## hexagonal RhTe(10-10) covered by cubic PrMg(100)
ML-r2SCAN+rVV10 results
remark: this method failed a lab check
interface separation energy: 2.75 J/m^2

## orthorhombic PtF4(010) covered by orthorhombic ScGe(111)
ML-r2SCAN+rVV10 results
remark: this method failed a lab check
interface separation energy: 4.65 J/m^2

## rhombohedral B6P(01-12) covered by cubic Ag(100)
ML-r2SCAN+rVV10 results
remark: this method failed a lab check
interface separation energy: 2.08 J/m^2

## hexagonal LaGa2(10-12) covered by cubic TiN(100)
ML-r2SCAN+rVV10 results
remark: this method failed a lab check
interface separation energy: 1.42 J/m^2

## rhombohedral GeTe(11-20) covered by trigonal Sc2C(01-11)
ML-r2SCAN+rVV10 results
remark: this method failed a lab check
interface separation energy: 1.87 J/m^2

## rhombohedral PtCoO2(01-12) covered by hexagonal C(0001)
ML-r2SCAN+rVV10 results
remark: this method failed a lab check
interface separation energy: 0.46 J/m^2

## cubic ZrW2(100) covered by cubic Al(100)
ML-r2SCAN+rVV10 results
remark: this method failed a lab check
interface separation energy: 4.45 J/m^2

## tetragonal Ba2ZrS4(001) covered by cubic Ca(111)
ML-r2SCAN+rVV10 results
remark: this method failed a lab check
interface separation energy: 0.99 J/m^2

## cubic YNiSb(100) covered by cubic TiNiSn(110)
ML-r2SCAN+rVV10 results
remark: this method failed a lab check
interface separation energy: 2.73 J/m^2

## Fm-3m PbS(110) on Immm Sr2PdO3(001)
ML-r2SCAN+rVV10 results
remark: this method failed a lab check
interface separation energy: 0.60 J/m^2

## orthorhombic Bi2S3(100) covered by cubic Pt(111)
ML-r2SCAN+rVV10 results
remark: this method failed a lab check
interface separation energy: 1.50 J/m^2

## TiO2(100) [P4_2/mnm] covered by tetragonal CaO2(001)
ML-r2SCAN+rVV10 results
remark: this method failed a lab check
interface separation energy: 0.35 J/m^2

## cubic AlP(110) covered by cubic Ir(100)
ML-r2SCAN+rVV10 results
remark: this method failed a lab check
interface separation energy: 3.95 J/m^2

## cubic SrTiO3(110) covered by cubic RhSi(100)
ML-r2SCAN+rVV10 results
remark: this method failed a lab check
interface separation energy: 1.18 J/m^2

## cubic AlP(110) covered by cubic Al(111)
ML-r2SCAN+rVV10 results
remark: this method failed a lab check
interface separation energy: 0.99 J/m^2

## tetragonal BaNb4O6(001) covered by tetragonal WB(001)
ML-r2SCAN+rVV10 results
remark: this method failed a lab check
interface separation energy: 2.10 J/m^2

## tetragonal NbGa3(001) covered by cubic BP(110)
ML-r2SCAN+rVV10 results
remark: this method failed a lab check
interface separation energy: 2.38 J/m^2

## orthorhombic As2O5(110) covered by cubic AlP(110)
ML-r2SCAN+rVV10 results
remark: this method failed a lab check
interface separation energy: 1.60 J/m^2

## orthorhombic Ag2SO4(001) covered by hexagonal Dy(0001), fit 2
ML-r2SCAN+rVV10 results
remark: this method failed a lab check
interface separation energy: 3.27 J/m^2

## hexagonal AlN(11-20) covered by monoclinic Ta2O5(100), fit 2
ML-r2SCAN+rVV10 results
remark: this method failed a lab check
interface separation energy: 2.98 J/m^2

## orthorhombic YF3(010) covered by hexagonal TaSi2(10-10)
ML-r2SCAN+rVV10 results
remark: this method failed a lab check
interface separation energy: 0.85 J/m^2

## rhombohedral B(10-11) covered by hexagonal WN(0001)
ML-r2SCAN+rVV10 results
remark: this method failed a lab check
interface separation energy: 5.47 J/m^2

## cubic CeO2(111) covered by monoclinic ZrTe3(001)
ML-r2SCAN+rVV10 results
remark: this method failed a lab check
interface separation energy: 0.39 J/m^2

## Fm-3m K2SiF6(111) on C2/c Al2Ge2O7(110), fit 2
ML-r2SCAN+rVV10 results
remark: this method failed a lab check
interface separation energy: 0.32 J/m^2